Estimates, from a fitted model

# ML-estimated Debye temperature θ_D [K]; ML-estimated heat conductivity [W/(m K)]; ML-estimated volume per atom [Å³/atom]
CuRh (R3̄m, #166) = 380 59 12.9
VCoAsRu = 310 3.9 12.9
BaLiPt₇ = 240 25 17.2
AlRh2O = 410 41 11.9
Ni₀.₇₈Cu₀.₂₂ = 430 140 11.1
HfORh₂ (Fm3̄m, #225) = 320 19 13.2
LaPt₀.₉₉Si₁.₀₁ = 240 5.5 22
EuSb₂Zn₄ (P4₂/mnm, #136) = 200 2.8 23